Surrogate-model predictions

When a complex of an extra, interstitial Co atom and a Cu interstitial in monoclinic HfO2 is calculated with ML-HSE06 (remark: shallow levels aren't counted), the ε(+4/+3) − E_V is 1.87 eV.